Estimates for ideal, clean interfaces

At the surrogate r²SCAN+rVV10 level, cubic VN(100) deposited on tetragonal FePd(001) shows an ideal work of separation of 3.63 J/m².